Properties predicted by machine learning for known or invented materials:

When YRh4Ge4 (#137) is calculated with ML-r2SCAN, the estimated band gap is 0.00 eV.
We ran ML-optB86b-vdW on NiMo4Pt (I4/mmm) and found that its estimated band gap is 0.00 eV.
When Li3YErSb4 (#164) is calculated with ML-r²SCAN+rVV10 (remark: 4f levels left out), the estimated band gap is 0.00 eV.
When ZnMgO3 (#2) is calculated with ML-r²SCAN+U, the estimated band gap is 2.82 eV.
When CsLi2Ti30O6Co39 (P-3) is calculated with ML-r2SCAN, the estimated band gap is 0.00 eV.
When Ca10Zr2As2Se2S9 (#160) is calculated with ML-r²SCAN+rVV10, the estimated band gap is 0.46 eV.
When C7H5AlF2O2 (#2) is calculated with ML-r²SCAN+rVV10, the estimated band gap is 3.29 eV.
When Y4Si2Te5Pd4 (P-6m2) is calculated with ML-r2SCAN, the estimated band gap is 0.00 eV.
When NaNiAl2Si (P4/nmm) is calculated with ML-r2SCAN, the estimated band gap is 0.00 eV.
When La5IrSb2 (#62) is calculated with ML-r²SCAN+rVV10, the estimated band gap is 0.00 eV.
When Pd8AlGe2 (#12) is calculated with ML-r2SCAN, the estimated band gap is 0.00 eV.
When Ca2PbSSe2 (#139) is calculated with ML-r²SCAN+rVV10, the estimated band gap is 1.31 eV.